Crystal	Method	VBM of the film relative to the substrate [eV]
C2/m Zn2V2O7(110) on P63mc BeO(10-10)	ML-r²SCAN+rVV10 with HSE06 band edges	-0.1